# Output of a DFT surrogate for known or invented materials

When the (101̄) surface plane of Ge₂TeS (P2₁/m) (from the bulk band edges) is calculated with ML-HSE06 hybrid DFT, the valence band maximum below the vacuum level is 4.66 eV.
We ran ML-HSE06 hybrid DFT on the (112̄0) surface plane of SrCa₂As₂ (P3̄m1) (from the bulk band edges) and found that its valence band maximum below the vacuum level is 4.00 eV.